Estimates, from a fitted model

# ML-estimated ε_0
Be0.1Mg0.9O: 10.2
hexagonal Ba3NdB3O9 (P63cm): 12.1
CuGeS2: 11.7
RbSi3Cl13: 3.77
Ba2Gd2Pb2O9: 23.9
NbNdO6Sr2: 30.7
Pr2CuSe4: 19.3
NaLa(SiO3)2: 9.5
LiTaI2O8: 21.8
FeSc2Te4: 23.3
BaEuHf2O6: 26.1
orthorhombic Fe3(BO3)2 (Pnnm): 9.0
MgTeH2S5: 9.8
YbZnF5: 8.4
KLiSi2H4O7: 5.8
Sm2S2O7: 11.4
PrZnB5O10: 9.1
orthorhombic IF3 (Pnma): 5.3
CaCeN2: 25.4
monoclinic CaNd2SnO6 (P21/c): 17.8
Sr2ZnSO6: 13.1
Sn2Bi2Te2O11: 27.1
orthorhombic Tb0.6Ca0.4MnO3 (Pnma): 20.6
Sr2YSbO6: 16.1
monoclinic Ga2K2La2O7 (P21/c): 15.0
La2ZnMnO6: 24.3
AsGa2Se4: 12.4
CsNd(SiO3)2: 9.5
Na2HgS2O6: 8.3
BaV(GeO3)3: 9.9
Ba2YNbCe0.016O5.7304S0.3016: 43.6
rhombohedral Cr1.69Ga0.31O3 (R-3c): 12.7